Machine-learning estimates, not calculations

{"formula": "diamond cubic silicon", "case": "defect pair of the Na interstitial and the O interstitial", "xc": "surrogate HSE", "binding energy (positive if they attract) (between neutral defects) [eV]": 0.35}
{"formula": "monoclinic zirconium dioxide", "case": "defect pair of a Sc-for-Zr substitution and the Ni interstitial", "xc": "surrogate HSE", "binding energy (positive if they attract) (Sc_Zr(-1) + Ni_i(+2) → Sc_Zr–Ni_i(+1)) [eV]": 0.75}
{"formula": "baddeleyite-type hafnia", "case": "defect pair of a Nb-for-Hf substitution and a Ti-for-Hf substitution", "xc": "ML-estimated HSE", "binding energy (positive if they attract) (Fermi level at the host's own trapped hole's level) [eV]": -0.1}
{"formula": "α-aluminum oxide", "case": "defect pair of a F-for-O substitution and the N interstitial", "xc": "ML-predicted HSE", "binding energy (positive if they attract) (between neutral defects) [eV]": 5.46}
{"formula": "tetragonal STO", "case": "defect pair of a B-for-Ti substitution and a Na-for-Sr substitution", "xc": "ML-predicted HSE", "binding energy (positive if they attract) (B_Ti(+1) + Na_Sr(-1) → B_Ti–Na_Sr(0)) [eV]": 0.15}
{"formula": "4H-SiC", "sg": "P63mc", "case": "As on C's site next to Cl on C's site", "xc": "ML-predicted HSE", "binding energy (positive if they attract) (Fermi level at the valence band's top) [eV]": -1.27}
{"formula": "bixbyite indium(III) oxide", "case": "defect pair of a Be-for-In substitution and a W-for-In substitution", "xc": "ML-estimated HSE", "binding energy (positive if they attract) (between neutral defects) [eV]": 2.91}
{"formula": "wurtzite gallium(III) nitride", "sg": "P63mc, no. 186", "case": "defect pair of a Te-for-N substitution and a N interstitial", "xc": "ML-predicted HSE", "binding energy (positive if they attract) (Te_N(+2) + N_i(+2) → Te_N–N_i(+4)) [eV]": -0.8}
{"formula": "wurtzite beryllia", "sg": "P63mc, no. 186", "case": "defect pair of a B-for-Be substitution and a Ta-for-Be substitution", "xc": "ML-HSE", "binding energy (positive if they attract) (Fermi level at the conduction band's bottom) [eV]": -0.05}
{"formula": "germanium-I", "case": "defect pair of substitutional Te and the H interstitial", "xc": "ML-estimated HSE", "binding energy (positive if they attract) (Fermi level at mid-gap) [eV]": 1.16}
{"formula": "wurtzite ZnO", "sg": "P63mc", "case": "Ga on Zn's site next to interstitial Mn", "xc": "ML-estimated HSE", "binding energy (positive if they attract) (Fermi level at mid-gap) [eV]": -0.85}
{"formula": "HfZrO4", "sg": "Pc", "case": "F on O's site next to Ga on O's site, an ordered alloy", "xc": "estimated HSE", "binding energy (positive if they attract) (F_O(+1) + Ga_O(0) → F_O–Ga_O(+1)) [eV]": 0.37}
{"formula": "zinc blende gallium(III) arsenide", "sg": "F-43m, no. 216", "case": "defect pair of a Te-for-As substitution and the vanadium interstitial", "xc": "ML-estimated HSE", "binding energy (positive if they attract) (Fermi level at the conduction band's bottom) [eV]": 0.23}
{"formula": "wurtzite aluminum nitride", "case": "defect pair of a Be-for-Al substitution and a Fe-for-Al substitution", "xc": "estimated HSE", "binding energy (positive if they attract) (Be_Al(-1) + Fe_Al(0) → Be_Al–Fe_Al(-1)) [eV]": 0.11}
{"formula": "CuAu-I ordered In0.5Ga0.5As", "sg": "P-4m2, no. 115", "case": "defect pair of a B-for-Ga substitution and a Cl-for-As substitution, compositionally ordered alloy", "xc": "ML-estimated HSE", "binding energy (positive if they attract) (B_Ga(0) + Cl_As(0) → B_Ga–Cl_As(0)) [eV]": 0.24}
{"formula": "low quartz (silicon dioxide)", "case": "defect pair of a Sn-for-Si substitution and a missing Si atom", "xc": "ML-estimated HSE", "binding energy (positive if they attract) (Fermi level at mid-gap) [eV]": 2.23}